Estimated by a model fitted to DFT

| formula | theory | remark | work of separation [J/m²] |
|---|---|---|---|
| film of CsCl-type HoRh(110) on hexagonal PbI2(0001) [4H polytype] | ML-estimated r²SCAN+rVV10 | this method failed a lab check: work of separation | 1 |
| film of hexagonal YCu5(10-10) on tetragonal RbN3(101) | ML-estimated r²SCAN+rVV10 | this method failed a lab check: work of separation | 0.8 |
| film of NiAs-type RhTe(10-10) on face-centered cubic Pt(110) | ML-estimated r²SCAN+rVV10 | - | 2.5 |
| film of tetragonal HfH2(101) on MAX-phase Zr2InN(10-10) | ML-estimated r²SCAN+rVV10 | - | 1.4 |
| film of monoclinic HfZrO4(001) [ferroelectric hafnia (100)] on tetragonal Ba2HfS4(001) | ML-estimated r²SCAN+rVV10 | - | 1 |
| film of cubic LuMg(100) on rhombohedral Sb2Te3(0001) | ML-estimated r²SCAN+rVV10 | this method failed a lab check: work of separation | 2.7 |
| film of hexagonal NbB2(0001) on cubic LaRh2(111) | ML-estimated r²SCAN+rVV10 | - | 4.2 |
| film of CsCl-type ErMg(100) on hexagonal LaCu2(10-11) | ML-estimated r²SCAN+rVV10 | - | 2.2 |